Machine-learning estimates, not calculations

{"compound": "ruthenium(0001) deposited on rock salt-type calcium oxide (110)", "method": "ML-r2SCAN+rVV10", "remark": "this method failed a lab check: a work of adhesion's change between two substrates", "work of separation [J/m²]": 1.6}